{"compound": "C₇H₉CuBrN", "space_group": "C2/c", "method": "ML-r2SCAN", "band gap E_g neglecting spin-orbit coupling (r2SCAN) [eV]": 1.7}
{"compound": "Rb₄PbCl₆", "space_group": "R3̄c", "method": "ML-r2SCAN", "band gap E_g neglecting spin-orbit coupling (r2SCAN) [eV]": 4.7}
{"compound": "Sr₂HgOsO₈", "space_group": "C2/m", "method": "ML-r2SCAN", "band gap E_g neglecting spin-orbit coupling (r2SCAN) [eV]": 0.6}
{"compound": "MgAlBO₄", "space_group": "Cmcm", "method": "ML-r2SCAN", "band gap E_g neglecting spin-orbit coupling (r2SCAN) [eV]": 5.9}
{"compound": "YCd₃AlO₆", "space_group": "R3m", "method": "ML-r2SCAN", "band gap E_g neglecting spin-orbit coupling (r2SCAN) [eV]": 1.4}
{"compound": "C₈H₆LiF₆N₄P", "space_group": "Fdd2", "method": "ML-r2SCAN", "band gap E_g neglecting spin-orbit coupling (r2SCAN) [eV]": 4.1}
{"compound": "AgRhS₂", "space_group": "C2/c", "method": "ML-r2SCAN", "band gap E_g neglecting spin-orbit coupling (r2SCAN) [eV]": 0.5}
{"compound": "SrB2C6", "space_group": "Fmm2", "method": "ML-r2SCAN", "band gap E_g neglecting spin-orbit coupling (r2SCAN) [eV]": 0.5}
{"compound": "Rb2BaThSe4", "space_group": "P2/m", "method": "ML-r2SCAN", "band gap E_g neglecting spin-orbit coupling (r2SCAN) [eV]": 2.3}
{"compound": "LaAlH6", "space_group": "R-3m", "method": "ML-r2SCAN", "band gap E_g neglecting spin-orbit coupling (r2SCAN) [eV]": 2.9}
{"compound": "Li3Ag(BrO3)4", "space_group": "R32", "method": "ML-r2SCAN", "band gap E_g neglecting spin-orbit coupling (r2SCAN) [eV]": 2.9}
{"compound": "Na5H7C2Cl3F", "space_group": "C2/c", "method": "ML-r2SCAN", "band gap E_g neglecting spin-orbit coupling (r2SCAN) [eV]": 5.7}
{"compound": "NaSB₁₄", "space_group": "Imma", "method": "ML-r2SCAN", "band gap E_g neglecting spin-orbit coupling (r2SCAN) [eV]": 1.3}
{"compound": "CaZn2Ga2N4", "space_group": "Cm", "method": "ML-r2SCAN", "band gap E_g neglecting spin-orbit coupling (r2SCAN) [eV]": 1.4}
{"compound": "C7H10Se2", "space_group": "Fdd2", "method": "ML-r2SCAN", "band gap E_g neglecting spin-orbit coupling (r2SCAN) [eV]": 3.4}
{"compound": "LiNF₆", "space_group": "R3̄m", "method": "ML-r2SCAN", "band gap E_g neglecting spin-orbit coupling (r2SCAN) [eV]": 2.8}
{"compound": "SrSc2Tl4InCl17", "space_group": "Pnma", "method": "ML-r2SCAN", "band gap E_g neglecting spin-orbit coupling (r2SCAN) [eV]": 3.0}
{"compound": "NaTl2ScCl6", "space_group": "R-3", "method": "ML-r2SCAN", "band gap E_g neglecting spin-orbit coupling (r2SCAN) [eV]": 4.1}
{"compound": "Li₂SrV₄O₁₂", "space_group": "P4/nbm", "method": "ML-r2SCAN", "band gap E_g neglecting spin-orbit coupling (r2SCAN) [eV]": 3.3}
{"compound": "CsCuF₂", "space_group": "C2/m", "method": "ML-r2SCAN", "band gap E_g neglecting spin-orbit coupling (r2SCAN) [eV]": 2.8}
{"compound": "NaLuV₂O₇", "space_group": "C2", "method": "ML-r2SCAN", "band gap E_g neglecting spin-orbit coupling (r2SCAN) [eV]": 3.5}
{"compound": "Na₃Ga₃Te₂O₁₂", "space_group": "Ia3̄d", "method": "ML-r2SCAN", "band gap E_g neglecting spin-orbit coupling (r2SCAN) [eV]": 3.0}
{"compound": "Li₂SiN₂", "space_group": "I4/mmm", "method": "ML-r2SCAN", "band gap E_g neglecting spin-orbit coupling (r2SCAN) [eV]": 3.7}
{"compound": "SbSiSe₃", "space_group": "R3̄", "method": "ML-r2SCAN", "band gap E_g neglecting spin-orbit coupling (r2SCAN) [eV]": 0.7}